Compound & Functional & Remark & Schottky barrier to the conduction band [eV] \\
\hline
Pd₂Si/F-terminated diamond(110) & ML-r2SCAN with HSE06 band edges & this method failed a lab check & 0.9 \\
W5Si3 on Si(001), with segregated F & ML-r2SCAN with HSE06 band edges & this method failed a lab check & 0.6 \\
Ti₂Ga/SiGe(110) & ML-r2SCAN with HSE06 band edges & this method failed a lab check & 0.5 \\
Ta₅B₆/AlAs(001) & ML-r2SCAN with HSE06 band edges & this method failed a lab check & 0.9 \\
ErAu₂/ZnO(10-10) & ML-r2SCAN with HSE06 band edges & this method failed a lab check; 4f levels left out & -0.4 \\
RhSn₂/O-terminated diamond(110) & ML-r2SCAN with HSE06 band edges & this method failed a lab check & 3.8 \\
Ti₂Ga/Ge(001) & ML-r2SCAN with HSE06 band edges & this method failed a lab check & 0.5 \\
MgCu₂/BAs(001) & ML-r2SCAN with HSE06 band edges & this method failed a lab check & 1.2 \\
LaRu₂/4H-SiC(0001) & ML-r2SCAN with HSE06 band edges & this method failed a lab check & 1.2 \\
VNi3 on ZnSe(001) & ML-r2SCAN with HSE06 band edges & this method failed a lab check & 1.3 \\
GdB₂/6H-SiC(0001) & ML-r2SCAN with HSE06 band edges & this method failed a lab check; 4f levels left out & 1.1 \\
YZn3 on InGaP2(001) & ML-r2SCAN with HSE06 band edges & this method failed a lab check & 0.5 \\